Surrogate-model predictions

diamond cubic Si in Fd-3m, Pd on Si's site next to interstitial Mn
functional: ML-HSE06
binding energy (positive if they attract) (between neutral defects): 1.56 eV

zircon, ZrSiO4, S_O-N_i pair
functional: estimated HSE06
binding energy evaluated at the valence band's top: -1.97 eV